A fitted model's guesses for materials that may not exist.

Q: What does ML-DD-RSH-CAM give for a Si-site vacancy in Ge7Si25 [No. 1] (remark: further charges may be stable)?
A: The (−/0) acceptor level above the valence band is 0.61 eV.

Task: estimate the ML-r²SCAN with HSE06 band edges result for Li replacing Mg in MnMgSe2 [No. 162] (remark: further charges may be stable).
Answer: (−/0) acceptor level above the valence band 0.09 eV

Q: What does ML-r²SCAN with HSE06 band edges give for Zr on Y's site in YAgSe2 [P212121] (remark: further charges may be stable)?
A: The (−/0) acceptor level above the valence band is 1.96 eV.

Q: What does ML-r²SCAN with HSE06 band edges give for Mn replacing vanadium in V3BiSr2O11 [No. 2] (remark: further charges may be stable)?
A: The (−/0) acceptor level above the valence band is 2.74 eV.

Q: What does ML-r²SCAN with HSE06 band edges give for Al on As's site in Rb3As [P63/mmc] (remark: further charges may be stable)?
A: The (−/0) acceptor level above the valence band is 0.73 eV.

Task: estimate the ML-r²SCAN with HSE06 band edges result for B on Ge's site in GeSi15 [P1] (remark: further charges may be stable).
Answer: (−/0) acceptor level above the valence band 0.03 eV

Task: estimate the ML-r²SCAN with HSE06 band edges result for Mo replacing W in SrWO4 (strontium tungstate) [No. 88] (remark: further charges may be stable).
Answer: (−/0) acceptor level above the valence band 5.09 eV

Task: estimate the ML-DD-RSH-CAM result for Ta on W's site in Y2WO6 [P212121] (remark: further charges may be stable).
Answer: (−/0) acceptor level above the valence band 2.15 eV

Task: estimate the ML-HSE06 result for O on P's site in MgSiP2 [I-42d] (remark: further charges may be stable).
Answer: (−/0) acceptor level above the valence band 1.60 eV

Task: estimate the ML-DD-RSH-CAM result for Sn on Zn's site in ZnAl2GeSe6 [Pna21] (remark: further charges may be stable).
Answer: (−/0) acceptor level above the valence band 2.63 eV

Q: What does ML-DD-RSH-CAM give for a N-site vacancy in Be2BPN4 [No. 14] (remark: further charges may be stable)?
A: The (−/0) acceptor level above the valence band is 5.02 eV.

Q: What does ML-HSE06 give for C on S's site in MoS2 [P-6m2] (remark: further charges may be stable)?
A: The (−/0) acceptor level above the valence band is 0.62 eV.